Machine-learning estimates for possibly hypothetical materials:

Task: estimate the ML-r2SCAN with HSE06 band edges result for BeTe(001) with a La₅Si₃ overlayer (remark: this method failed a lab check).
Answer: Schottky barrier height for electrons 1.12 eV

Task: estimate the ML-r2SCAN with HSE06 band edges result for O-terminated diamond(110) with an IrGa overlayer (remark: this method failed a lab check).
Answer: Schottky barrier height for electrons 3.75 eV

Task: estimate the ML-r2SCAN with HSE06 band edges result for TaIr on ZnO(0001) (remark: this method failed a lab check).
Answer: Schottky barrier height for electrons -0.61 eV

Q: What does ML-r2SCAN with HSE06 band edges give for AlAs(001) with a ZrB₁₂ overlayer (remark: this method failed a lab check)?
A: The Schottky barrier height for electrons is 0.66 eV.

Task: estimate the ML-r2SCAN with HSE06 band edges result for α-Ga₂O₃(11-20) with a TiNi overlayer (remark: this method failed a lab check).
Answer: Schottky barrier height for electrons 0.27 eV

Task: estimate the ML-r2SCAN with HSE06 band edges result for PtSn2 on ZnO(000-1) (remark: this method failed a lab check).
Answer: Schottky barrier height for electrons 0.44 eV

Q: What does ML-r2SCAN with HSE06 band edges give for 6H-SiC(0001) with an Ir overlayer (remark: this method failed a lab check)?
A: The Schottky barrier height for electrons is 1.98 eV.

Q: What does ML-r2SCAN with HSE06 band edges give for ZnO(000-1) with a Sc overlayer (remark: this method failed a lab check)?
A: The Schottky barrier height for electrons is -0.10 eV.

Q: What does ML-r2SCAN with HSE06 band edges give for PdSn3 on CdTe(110) (remark: this method failed a lab check)?
A: The Schottky barrier height for electrons is 0.32 eV.

Task: estimate the ML-r2SCAN with HSE06 band edges result for BeCu on CdS(10-10) (remark: this method failed a lab check).
Answer: Schottky barrier height for electrons 0.16 eV

Q: What does ML-r2SCAN with HSE06 band edges give for β-Ga₂O₃(-201) with an YSe overlayer (remark: this method failed a lab check)?
A: The Schottky barrier height for electrons is -0.15 eV.

Q: What does ML-r2SCAN with HSE06 band edges give for SiGe(110) with a Ta₂Se overlayer (remark: this method failed a lab check)?
A: The Schottky barrier height for electrons is 0.61 eV.

Task: estimate the ML-r2SCAN with HSE06 band edges result for GaN(0001) with a ZrTe₃ overlayer (remark: this method failed a lab check).
Answer: Schottky barrier height for electrons 0.36 eV

Task: estimate the ML-r2SCAN with HSE06 band edges result for PtZn on ZnO(000-1) (remark: this method failed a lab check).
Answer: Schottky barrier height for electrons 0.14 eV

Q: What does ML-r2SCAN with HSE06 band edges give for GaN(0001) with a ScSn₂ overlayer (remark: this method failed a lab check)?
A: The Schottky barrier height for electrons is 0.88 eV.

Task: estimate the ML-r2SCAN with HSE06 band edges result for MgIr2 on diamond(111) (remark: this method failed a lab check).
Answer: Schottky barrier height for electrons 4.23 eV

Q: What does ML-r2SCAN with HSE06 band edges give for Si(100) with a CuGa₂ overlayer (remark: this method failed a lab check)?
A: The Schottky barrier height for electrons is 0.60 eV.

Task: estimate the ML-r2SCAN with HSE06 band edges result for diamond(110) with a MgB₂ overlayer (remark: this method failed a lab check).
Answer: Schottky barrier height for electrons 4.42 eV

Q: What does ML-r2SCAN with HSE06 band edges give for AlN(10-10) with a HfB₂ overlayer (remark: this method failed a lab check)?
A: The Schottky barrier height for electrons is 2.63 eV.

Task: estimate the ML-r2SCAN with HSE06 band edges result for ScSn2 on AlN(10-10) (remark: this method failed a lab check).
Answer: Schottky barrier height for electrons 2.17 eV

Task: estimate the ML-r2SCAN with HSE06 band edges result for N-terminated diamond(111) with a Ti₂Pd overlayer (remark: this method failed a lab check).
Answer: Schottky barrier height for electrons 1.99 eV

Task: estimate the ML-r2SCAN with HSE06 band edges result for NbAu2 on 4H-SiC(000-1) (remark: this method failed a lab check).
Answer: Schottky barrier height for electrons 1.54 eV

Task: estimate the ML-r2SCAN with HSE06 band edges result for V2B3 on GaN(0001) (remark: this method failed a lab check).
Answer: Schottky barrier height for electrons 1.09 eV

Q: What does ML-r2SCAN with HSE06 band edges give for diamond(111) with a Ni₅Ga₃ overlayer (remark: this method failed a lab check)?
A: The Schottky barrier height for electrons is 4.28 eV.